Estimates for ideal, clean interfaces

[ML-r2SCAN+rVV10] Nb2B3(010) on top of TbMg(110): interfacial work of separation = 2.8 J/m^2
[ML-r2SCAN+rVV10] Fdd2 Y3Ge5(001) on R-3m Ti8C5(01-12): interfacial work of separation = 2.4 J/m^2
[ML-r2SCAN+rVV10] ThCl4(001) on top of AuI(001): interfacial work of separation = 0.2 J/m^2
[ML-r2SCAN+rVV10] cubic PbTiO3(110) on top of MoO3(100): interfacial work of separation = 0.5 J/m^2
[ML-r2SCAN+rVV10] R-3m KErS2(0001) on P-3m1 Sm2O2S(0001): interfacial work of separation = 0.3 J/m^2
[ML-r2SCAN+rVV10] Cu15Si4(110) on top of Rb2PtCl6(110) (remark: this method failed a lab check: work of separation): interfacial work of separation = 0.8 J/m^2
[ML-r2SCAN+rVV10] Ta2B(101) on top of NbTe4(111): interfacial work of separation = 2.8 J/m^2
[ML-r2SCAN+rVV10] Ti3InN(100) on top of ZrNi3(10-10): interfacial work of separation = 4 J/m^2